Surrogate-model predictions

cadmium telluride, complex formed by a fluorine substitutional on tellurium and a bromine substitutional on tellurium | ML-predicted HSE06 | E_bind for E_F = E_v + E_g/2 (> 0 is attractive): 0.02 eV